# Predictions of a model fitted to DFT for known or invented materials (not first-principles results)

Compound, Symmetry, System, Method, Remark, Result
triclinic C₁₂H₁₄MnN₄O₁₄, "P1̄, No. 2", -, ML-r2SCAN+U, -, bulk modulus K 25.5 GPa
monoclinic Ti₇NbTe₂₁P₈Se₃, "P2/m, No. 10", -, ML-r2SCAN+rVV10, -, formation energy -0.44 eV atom⁻¹
Ba6Sr3Ta4Ti8O36, Im-3m, (100) surface, an ML model of the study of adsorption in HSE06+D4 (starting from r2SCAN's structures), -, adsorption energy E_ads of CO calculated using HSE06 with the D4 dispersion correction -0.94 eV
trigonal BeZn₃W₇Se₇S₁₁, "P31c, No. 159", -, ML-r2SCAN+D4, -, "Tr(κL)/3 of the isotopically pure material at 300 K (BTE, r2SCAN functional) 33 W/(m·K)"
Y4AsP2S, P2/m, (001) surface, ML-r2SCAN meta-GGA, -, WF 3.67 eV
orthorhombic Mn-Co-Pd-Au compound Mn₁₅Co₅Pd₄Au₆, "Pmc2₁, No. 26", -, ML-r2SCAN meta-GGA, -, predicted band-gap energy 0.00 eV
tetragonal Ag₂BaGeS₄(100) with a hexagonal Co(0001) overlayer, -, -, ML-r2SCAN+rVV10 with HSE06 band edges, this method failed a lab check, n-type SBH 1.08 eV
monolayer MoSe2 on Ni(110), -, -, ML-r2SCAN+rVV10, -, unrelaxed work of separation W_sep 1.42 J/m2
trigonal YFe₈P₄Ir₆Pd₃, "P3m1, No. 156", -, ML-r2SCAN meta-GGA, -, predicted band-gap energy 0.00 eV
amorphous Se₀.₈₆Sb₀.₀₈In₀.₀₆, -, -, ML-r2SCAN with HSE06's shift, a learned potential made the glass; this method failed a lab check, predicted Tauc-plot optical bandgap 1.26 eV
tetragonal Cu-Au-Ga compound Cu₄Au₅Ga, "P4/mmm, No. 123", -, ML-r2SCAN meta-GGA, -, orientation-averaged linear expansion coefficient α(300 K) 18.9 ppm/K
Fr3RbYPd2F11, Fm-3m, -, ML-HSE06 hybrid DFT, -, predicted band-gap energy 4.27 eV
SrLaPt2O6, Pmn21, -, ML-HSE06 hybrid DFT, -, predicted band-gap energy 0.00 eV
YV2Si2, I4/mmm, (001) surface, ML-r2SCAN meta-GGA, -, WF 2.58 eV
NaLiRh5CuAu4Ga20, Cm, (100) surface, ML-RPBE, -, CO adsorption energy (RPBE) -0.98 eV
rhombohedral Ba₃V₂O₈(011̄5) covered by cubic LuPd(110), -, -, ML-r2SCAN+rVV10, this method failed a lab check, work of separation 1.45 J/m2
AgAlS2, I-42d, "F on S's site, in the growth that favours it most", ML-r2SCAN with HSE06 band edges, further charges may be stable, defect formation energy at mid-gap 1.65 eV
monoclinic Li₂Al₂SeS₃, "C2, No. 5", at T = 300 K, ML-r2SCAN meta-GGA, -, κL (isotopically pure) 12.9 W/(m·K)
TiAl(101) on Li₂O(111) (antifluorite structure), -, -, ML-r2SCAN+rVV10, this method failed a lab check, work of separation 0.53 J/m2
"film of Zr₃Ti on a-Al₂O₃, interfacial oxygen 2 nm⁻²", -, -, ML-r2SCAN meta-GGA, a learned potential made the glass; this method failed a lab check, effective work function (EWF) 3.66 eV
amorphous Si88H12 at 2.196 g/cm³, -, -, ML-r2SCAN meta-GGA, a learned potential made the glass, dielectric constant κ (static) 14.9
monoclinic S₆Sb₃As, "Pm, No. 6", -, ML-HSE06+D3, -, predicted band-gap energy 1.29 eV
β-Al₀.₂₅In₀.₂₅Ga₁.₅O₃/β-Al₁.₂₅In₀.₅Ga₀.₂₅O₃ interface grown on β-AlIn₀.₂₅Ga₀.₇₅O₃(010), -, -, an ML model of a dielectric-dependent hybrid + spin-orbit coupling, this method failed a lab check, ΔEc (second layer relative to the first layer) 0.40 eV
tetragonal Ti-Zn-Ga compound TiZnGa₂, "P4₂/mmc, No. 131", -, ML-r2SCAN meta-GGA, -, shear elastic modulus 79 GPa